DyAgTe2 (space group P-42_1m); ML-r2SCAN+rVV10; hole effective mass m_p* 0.43 m_0